# Approximate values from a learned model for possibly hypothetical materials

Formula & Symmetry & Case & Theory & Remark & Result \\
\hline
AlInO$_{3}$ & #194 & Mg$_{In}$ defect, in the growth limit that most favours this defect & ML-r2SCAN with HSE06 band edges & further charges may be stable & formation energy with Fermi level in mid gap 0.76 eV \\
Zr$_{4}$W$_{7}$O$_{32}$S & #1 & - & ML-r2SCANh & - & energy of formation -2.59 eV/atom \\
pyrochlore samarium dititanate & - & - & ML-hybrid DFT (HSE06) & 4f levels left out & estimated band gap 4.55 eV \\
GaInZn$_{5}$O$_{8}$ & #1 & - & ML-DFT (r2SCAN) & without LO-TO splitting & top optical phonon 613 cm-1 \\
Ba2P2S6 & P21/c & - & ML-r2SCAN and r2SCAN+rVV10 & - & static permittivity 8.4 \\
In$_{2}$BeSiS$_{4}$ & #13 & temperature: 300 & ML-r2SCAN+rVV10 & - & mean lattice thermal conductivity with one isotope of each element at 300 K by the Boltzmann equation in r2SCAN 0.69 W/(m K) \\
PrV & Pm-3m & - & ML-DFT (r2SCAN) & without LO-TO splitting & top optical phonon 156 cm-1 \\
magnesium (0001) on B-terminated titanium diboride (0001) & - & - & ML-r2SCAN+rVV10 & this method failed a lab check & work of separation 3.66 J/m² \\
CaRhIn5 & P4/mmm & - & ML-DFT (r2SCAN) & - & estimated band gap 0.00 eV \\
C$_{14}$H$_{16}$N$_{2}$O (001) & #2 & - & ML-r2SCAN+U & - & ionization energy 5.02 eV \\
K$_{3}$Rb$_{5}$H$_{8}$ & #166 & - & ML-r2SCAN+rVV10 & - & bulk modulus 14.5 GPa \\
Y$_{7}$AcO$_{12}$ & #87 & - & ML-DFT (r2SCAN) & - & mean electron mass 0.58 m_e \\